| Compound | Theory | Remark | Effective work function [eV] |
|---|---|---|---|
| largely disordered In on an a-Al2O3 substrate | ML-DFT-r2SCAN | a learned potential made the glass; this method failed a lab check | 3.9 |
| crystalline MoLuN2 on an a-HfO2 substrate | ML-DFT-r2SCAN | a learned potential made the glass; this method failed a lab check | 3.6 |
| RuAu on an a-Al2O3 substrate | ML-DFT-r2SCAN | a learned potential made the glass; this method failed a lab check | 4.9 |
| Co3In on an a-HfSiO4 substrate | ML-DFT-r2SCAN | a learned potential made the glass; this method failed a lab check | 4.3 |
| crystalline Nb3RuN4 on an a-SiO2 substrate | ML-DFT-r2SCAN | a learned potential made the glass; this method failed a lab check | 3.9 |
| Ir3Au on an a-SiO2 substrate | ML-DFT-r2SCAN | a learned potential made the glass; this method failed a lab check | 4.8 |
| crystalline HfTi on an a-ZrO2 substrate, with 7 O/nm² at the interface | ML-DFT-r2SCAN | a learned potential made the glass; this method failed a lab check | 3.5 |
| largely disordered SiAu on an a-Al2O3 substrate, with 4.5 O/nm² at the interface | ML-DFT-r2SCAN | a learned potential made the glass; this method failed a lab check | 4.5 |
| largely disordered La3Be on an a-HfO2 substrate, with 7 O/nm² at the interface | ML-DFT-r2SCAN | a learned potential made the glass; this method failed a lab check | 3.3 |
| AlTa on amorphous HfSiO4 | ML-DFT-r2SCAN | a learned potential made the glass; this method failed a lab check | 4.0 |
| crystalline HfN on an a-HfO2 substrate | ML-DFT-r2SCAN | a learned potential made the glass; this method failed a lab check | 3.5 |
| crystalline W3MoN4 on amorphous SiO2 | ML-DFT-r2SCAN | a learned potential made the glass; this method failed a lab check | 5.0 |
| Pb3Sc on amorphous ZrO2 | ML-DFT-r2SCAN | a learned potential made the glass; this method failed a lab check | 3.7 |
| crystalline Pt3WC4 on an a-HfSiO4 substrate | ML-DFT-r2SCAN | a learned potential made the glass; this method failed a lab check | 4.9 |
| AgIr on an a-HfSiO4 substrate, with 2 O/nm² at the interface | ML-DFT-r2SCAN | a learned potential made the glass; this method failed a lab check | 5.0 |
| AlHf on an a-Al2O3 substrate | ML-DFT-r2SCAN | a learned potential made the glass; this method failed a lab check | 3.7 |
| Ni3Bi on an a-ZrO2 substrate | ML-DFT-r2SCAN | a learned potential made the glass; this method failed a lab check | 4.2 |
| crystalline W3Cr on an a-HfO2 substrate, with 2 O/nm² at the interface | ML-DFT-r2SCAN | a learned potential made the glass; this method failed a lab check | 4.0 |
| BaSi on amorphous Al2O3 | ML-DFT-r2SCAN | a learned potential made the glass; this method failed a lab check | 3.3 |
| Zr3W on amorphous Al2O3 with 7 O/nm² between them | ML-DFT-r2SCAN | a learned potential made the glass; this method failed a lab check | 3.4 |
| HfNb on an a-SiO2 substrate | ML-DFT-r2SCAN | a learned potential made the glass; this method failed a lab check | 3.8 |
| crystalline Mo3HfC4 on an a-Al2O3 substrate, with 7 O/nm² at the interface | ML-DFT-r2SCAN | a learned potential made the glass; this method failed a lab check | 4.7 |
| Cu on an a-HfSiO4 substrate | ML-DFT-r2SCAN | a learned potential made the glass; this method failed a lab check | 4.3 |
| crystalline Nb3Al on an a-HfSiO4 substrate, with 4.5 O/nm² at the interface | ML-DFT-r2SCAN | a learned potential made the glass; this method failed a lab check | 4.2 |
| Tl3Si on an a-HfO2 substrate | ML-DFT-r2SCAN | a learned potential made the glass; this method failed a lab check | 3.9 |
| crystalline MoAuN2 on an a-HfO2 substrate | ML-DFT-r2SCAN | a learned potential made the glass; this method failed a lab check | 4.4 |
| Re3Co on an a-ZrO2 substrate | ML-DFT-r2SCAN | a learned potential made the glass; this method failed a lab check | 4.3 |
| crystalline Nb3TiN4 on amorphous HfO2 | ML-DFT-r2SCAN | a learned potential made the glass; this method failed a lab check | 3.7 |
| Mg on amorphous SiO2 | ML-DFT-r2SCAN | a learned potential made the glass; this method failed a lab check | 3.4 |
| crystalline HfNbN2 on an a-ZrO2 substrate | ML-DFT-r2SCAN | a learned potential made the glass; this method failed a lab check | 3.8 |
| Cd3Al on an a-ZrO2 substrate | ML-DFT-r2SCAN | a learned potential made the glass; this method failed a lab check | 3.7 |
| crystalline Ru3Nb on an a-SiO2 substrate | ML-DFT-r2SCAN | a learned potential made the glass; this method failed a lab check | 4.4 |